Predictions of a model fitted to DFT for real and hypothetical materials (not first-principles results).

At the ML-DFT (r2SCAN) level, Ba2BeO3 (No. 15) (temperature: 300) shows a mean lattice thermal conductivity with one isotope of each element at 300 K by the Boltzmann equation in r2SCAN of 1.79 W/(m K).
According to ML-r²SCAN+rVV10, HfSnO4 (No. 65) has a mean lattice thermal conductivity with one isotope of each element at 300 K by the Boltzmann equation in r2SCAN of 36 W/(m K).
At the ML-DFT (r2SCAN) level, LiCu3Re6Te3S8 (No. 1) shows a mean lattice thermal conductivity with one isotope of each element at 300 K by the Boltzmann equation in r2SCAN of 2.05 W/(m K).
At the ML-DFT (r2SCAN) level, LiZnP2At (No. 122) shows a mean lattice thermal conductivity with one isotope of each element at 300 K by the Boltzmann equation in r2SCAN of 2.48 W/(m K).
At the ML-DFT (r2SCAN) level, SrLa2SeO7 (No. 14) (at 300 K) shows an isotopically pure lattice thermal conductivity of 2.76 W/(m K).
According to ML-DFT (r2SCAN), Be2ThSiN4 (No. 31) has a mean lattice thermal conductivity with one isotope of each element at 300 K by the Boltzmann equation in r2SCAN of 6.9 W/(m K).
According to ML-DFT (r2SCAN), K6YNb4F24 (No. 60) (at 300 K) has an isotopically pure lattice thermal conductivity of 0.72 W/(m K).
According to ML-r²SCAN+rVV10, MgGa3GeP5 (No. 122) (temperature: 300) has a mean lattice thermal conductivity with one isotope of each element at 300 K by the Boltzmann equation in r2SCAN of 40 W/(m K).
At the ML-DFT (r2SCAN) level, Rb2Li3AlO4 (Ibam) (at 300 K) shows an isotopically pure lattice thermal conductivity of 3.08 W/(m K).
According to ML-DFT (r2SCAN), InSe2O5F (No. 14) (at 300 K) has an isotopically pure lattice thermal conductivity of 1.59 W/(m K).
According to ML-DFT (r2SCAN), HgCdTe2 (P3m1) has a mean lattice thermal conductivity with one isotope of each element at 300 K by the Boltzmann equation in r2SCAN of 1.22 W/(m K).
At the ML-r²SCAN+D4 level, SbS2 (C2) shows a mean lattice thermal conductivity with one isotope of each element at 300 K by the Boltzmann equation in r2SCAN of 1.25 W/(m K).